Estimated by a model fitted to DFT

According to ML-r2SCAN+rVV10, a film of cubic SmRh(111) on cubic GdSb(100) has a work of interfacial separation of 2.1 J/m². At the ML-r2SCAN+rVV10 level, a film of cubic ThTe(110) on cubic Pd(111) shows a work of interfacial separation of 3.7 J/m². At the ML-r2SCAN+rVV10 level, a film of cubic Al(110) on tetragonal AgIn5Se8(001) (remark: this method failed a lab check: work of separation) shows a work of interfacial separation of 0.7 J/m². According to ML-r2SCAN+rVV10, a film of orthorhombic TaB(001) on cubic MgO(100) (remark: this method failed a lab check: work of separation) has a work of interfacial separation of 1.6 J/m². According to ML-r2SCAN+rVV10, Pm-3m ThTe(110) on Cmce Bi2TeO6(010) (remark: this method failed a lab check: work of separation) has a work of interfacial separation of 4.6 J/m². At the ML-r2SCAN+rVV10 level, P63/mmc TiSe(10-10) on P63/mmc La(0001) shows a work of interfacial separation of 1.8 J/m². According to ML-r2SCAN+rVV10, a film of cubic ScAl3(110) on hexagonal Pt2Si3(10-10) has a work of interfacial separation of 2.5 J/m². According to ML-r2SCAN+rVV10, a film of tetragonal InPS4(100) on orthorhombic BaGeO3(001) has a work of interfacial separation of 0.3 J/m². According to ML-r2SCAN+rVV10, I-4 Ni3P(110) on Pm-3m Pd3Sn(100) has a work of interfacial separation of 3 J/m². At the ML-r2SCAN+rVV10 level, a film of cubic YPd3(100) on cubic Al(100) shows a work of interfacial separation of 4.9 J/m². According to ML-r2SCAN+rVV10, I-42d ZnSiAs2(100) on P4/nmm CaHCl(001) has a work of interfacial separation of 0.3 J/m². At the ML-r2SCAN+rVV10 level, a film of cubic Pd(110) on tetragonal Gd2BiO2(001) shows a work of interfacial separation of 3.8 J/m². At the ML-r2SCAN+rVV10 level, a film of hexagonal HfB2(10-11) on hexagonal Os(0001) shows a work of interfacial separation of 4.6 J/m². At the ML-r2SCAN+rVV10 level, P6/mmm VB2(10-11) on P63/mmc NiAs(10-10) shows a work of interfacial separation of 1.8 J/m². At the ML-r2SCAN+rVV10 level, a film of hexagonal Ni3N(11-21) on orthorhombic Ni2Si(001) shows a work of interfacial separation of 3.9 J/m². According to ML-r2SCAN+rVV10, a film of cubic HfRu(100) on orthorhombic AgCd2GaS4(100) (remark: this method failed a lab check: work of separation) has a work of interfacial separation of 2.7 J/m². At the ML-r2SCAN+rVV10 level, Fm-3m Ag(111) on Fd-3m MgSc2S4(100) (remark: this method failed a lab check: work of separation) shows a work of interfacial separation of 0.8 J/m². According to ML-r2SCAN+rVV10, a film of cubic Na(110) on rhombohedral Ti8C5(01-15) has a work of interfacial separation of 1.1 J/m². According to ML-r2SCAN+rVV10, a film of cubic CoGa(110) on cubic Ca3BiN(110) (remark: this method failed a lab check: work of separation) has a work of interfacial separation of 1.2 J/m². At the ML-r2SCAN+rVV10 level, P-3m1 Co2AlSi2(01-11) on P-421m BaTe3(001) (remark: this method failed a lab check: work of separation) shows a work of interfacial separation of 1.3 J/m². According to ML-r2SCAN+rVV10, a film of monoclinic InTaO4(110) on trigonal SiO2(10-10) has a work of interfacial separation of 2.6 J/m². At the ML-r2SCAN+rVV10 level, Fm-3m PbS(110) on I4/mmm Ca2ZnN2(001) shows a work of interfacial separation of 0.7 J/m². At the ML-r2SCAN+rVV10 level, a film of cubic HoTe(100) on tetragonal In(110) shows a work of interfacial separation of 0.9 J/m². At the ML-r2SCAN+rVV10 level, a film of trigonal Pd3P2S8(0001) on trigonal Te(10-10) shows a work of interfacial separation of 0.2 J/m².